# Predictions of a model fitted to DFT for known or invented materials

| Compound | Space group | Case | Method | E_vac − E_F [eV] |
|---|---|---|---|---|
| ThCr2Si2-type Ir2TbSi2 | - | (1 0 7) face | ML-DFT (r2SCAN) | 4.18 |
| Ga3NiO3 | P1 | (2 -1 2) face | ML-DFT (r2SCAN) | 4.43 |
| Y2Si | P4/nmm | (1 1 1) face | ML-DFT (r2SCAN) | 3.39 |
| V3MnTi2BC5 | P-3m1 | (0001) face | ML-DFT (r2SCAN) | 4.26 |
| Pd5As3 | Imm2 | (1 0 0) face | ML-r2SCAN+rVV10 | 4.94 |
| Sc6BiS3 | P2_1/m | (1 0 -2) face | ML-r2SCAN+rVV10 | 3.42 |
| ZrRh2Sb | P2_1/c | (1 0 0) face | ML-DFT (r2SCAN) | 4.20 |
| CaAl2Ga8Ni6Au5 | P1 | (1-10) surface | ML-DFT (r2SCAN) | 4.30 |